Estimated by a model fitted to DFT

hexagonal BN, C_B–Sb_B complex; ML-HSE06 (remark: shallow levels aren't counted); transition level below conduction band (-1/-2): 0 eV
4H-CSi in P6_3mc, #186, Au_Si–Ge_Si complex; ML-HSE06 (remark: shallow levels aren't counted); transition level below conduction band (-2/-3): 0.26 eV
2H-MoS2 in P63/mmc, W on Mo's site next to Y on Mo's site; ML-HSE06 (remark: shallow levels aren't counted); transition level below conduction band (-1/-2): 0.78 eV
wurtzite AlN in P63mc, Hf on Al's site next to interstitial Li; ML-estimated HSE06 (remark: shallow levels aren't counted); transition level below conduction band (+2/+1): 1.52 eV
baddeleyite (O2Zr), Be_Zr–P_O complex; ML-predicted HSE06 (remark: shallow levels aren't counted); transition level below conduction band (+7/+5): 4.59 eV
α-quartz O2Si, Ge_Si–Nb_Si complex; ML-estimated HSE06 (remark: shallow levels aren't counted); transition level below conduction band (-1/-2): 0.1 eV
wurtzite OZn in P6_3mc, #186, P_Zn–Fe_i complex; ML-HSE06 (remark: shallow levels aren't counted); transition level below conduction band (+2/+1): 0.65 eV
zinc-blende InP, As_P–Fe_In complex; ML-estimated HSE06 (remark: shallow levels aren't counted); transition level below conduction band (0/-1): 0.62 eV
quartz-type GeO2, Ti_Ge–O_i complex; surrogate HSE06 (remark: shallow levels aren't counted); transition level below conduction band (-1/-2): 1.61 eV
rutile O2Ti, Sn replacing Ti complexed with vanadium in an interstitial position; surrogate HSE06 (remark: shallow levels aren't counted); transition level below conduction band (+1/0): 0.36 eV
monoclinic HfO2 in P21/c, interstitial Cu next to interstitial N; ML-estimated HSE06 (remark: shallow levels aren't counted); transition level below conduction band (+4/+3): 4.2 eV
diamond cubic Si in Fd-3m, vacancy of Si next to interstitial Ni; ML-HSE06 (remark: shallow levels aren't counted); transition level below conduction band (-1/-2): 0.17 eV
hafnon (HfO4Si), O_Si–Na_i complex; ML-HSE06 (remark: shallow levels aren't counted); transition level below conduction band (-3/-5): 0.18 eV
cubic Y2O3 in Ia-3, La on Y's site next to interstitial Li; estimated HSE06 (remark: shallow levels aren't counted); transition level below conduction band (+2/+1): 5.5 eV
beta-N4Si3 in P6_3/m, #176, Al_Si–La_Si complex; ML-estimated HSE06 (remark: shallow levels aren't counted); transition level below conduction band (+1/0): 5.43 eV
tungstenite (S2W) in P6_3/mmc, #194, Cl_S–F_S complex; ML-HSE06 (remark: shallow levels aren't counted); transition level below conduction band (+2/+1): 1.25 eV
HfO4Zr in Pc, #7, Ba_Zr–C_Zr complex, ordered alloy; ML-predicted HSE06 (remark: shallow levels aren't counted); transition level below conduction band (+1/0): 4.79 eV
monoclinic Ga2O3, Ge_Ga–Co_i complex; ML-predicted HSE06 (remark: shallow levels aren't counted); transition level below conduction band (+2/0): 0.14 eV
cubic diamond (C), Cr_i–Fe_i complex; estimated HSE06 (remark: shallow levels aren't counted); transition level below conduction band (+1/0): 2.01 eV